These calculated values have been blurred a little, so none is exact

| Crystal | Space group | Case | Method | Remark | Result |
|---|---|---|---|---|---|
| CuAu-I ordered In0.5Ga0.5As | - | sulfur-vacancy pair (SAs–VGa), ordered alloy | approximate HSE06 | - | transition level below conduction band (-1/-2) 0.61 eV |
| wurtzite aluminum nitride | - | carbon-magnesium pair (CN–MgAl) | approximate HSE06 | C_N–Mg_Al(+4) can rearrange into a lower defect; C_N–Mg_Al(+4) may not be converged | transition level below conduction band (+4/0) 4.24 eV |
| alpha-gallium nitride | - | indium-magnesium pair (InGa–MgGa) | approximate HSE06 | a level of In_Ga–Mg_Ga(0) may be missing | transition level below conduction band (0/-1) 3.17 eV |
| alpha-aluminum oxide | - | lithium-on-aluminum substitution (LiAl) | approximate HSE06 | the host may rearrange around Li_Al(+2); the host may rearrange around Li_Al(+1) | transition level below conduction band (+2/+1) 8.25 eV |
| monoclinic hafnia | - | sulfur-strontium pair (SO–SrHf) | approximate HSE06 | - | transition level below conduction band (0/-2) 3.09 eV |
| cubic boron arsenide | - | beryllium-hydrogen pair (Be_{B}–H_{i}) | approximate HSE06 | - | transition level below conduction band (0/-2) 0.02 eV |
| zinc-blende Si0.5Ge0.5 | F-43m | antimony-vacancy pair (SbSi–VSi), ordered alloy | approximate HSE06 | Sb_Si–v_Si(-1) can rearrange into a lower defect; Sb_Si–v_Si(-2) can rearrange into a lower defect; Sb_Si–v_Si can rearrange into a lower defect | transition level below conduction band (-1/-2) 0.51 eV |
| zinc-blende ZnSe | F-43m | Cl on Se's site next to Cl on Se's site | approximate HSE06 | the host may rearrange around Cl_Se–Cl_Se(0) | transition level below conduction band (+2/0) 0.37 eV |
| beta-Si3N4 | P63/m | B on Si's site next to C on Si's site | approximate HSE06 | - | transition level below conduction band (0/-1) 4.31 eV |
| β-gallium(III) oxide | - | carbon-calcium pair (CO–CaGa) | approximate HSE06 | the host may rearrange around C_O–Ca_Ga(+3); C_O–Ca_Ga(+3) may not be converged; the host may rearrange around C_O–Ca_Ga(+1) | transition level below conduction band (+3/+1) 1.4 eV |
| molybdenite (molybdenum disulphide) | P63/mmc | oxygen-vacancy pair (OS–VS) | approximate HSE06 | - | transition level below conduction band (0/-1) 0.7 eV |
| 4H-silicon carbide | P63mc | boron-boron pair (BC–BC) | approximate HSE06 | - | transition level below conduction band (-1/-2) 1.39 eV |
| low quartz (silica) | - | germanium-magnesium pair (GeSi–MgSi) | approximate HSE06 | the host may rearrange around Ge_Si–Mg_Si(+2); the host may rearrange around Ge_Si–Mg_Si(+1) | transition level below conduction band (+2/+1) 7.21 eV |
| zinc-blende cadmium telluride | F-43m | chlorine-vacancy pair (ClTe–VTe) | approximate HSE06 | the host may rearrange around Cl_Te–v_Te(+1); the host may rearrange around Cl_Te–v_Te(-1) | transition level below conduction band (+1/-1) -0.07 eV |